Neural-network predictions for materials that may not exist (not simulated directly).

monoclinic CsScP2SeS6 (C2) by ML-HSE06 hybrid DFT → predicted band gap 3.0 eV
Na2ScAlF8 (Pm) by ML-GW (G0W0@r2SCAN) → predicted band gap 11.3 eV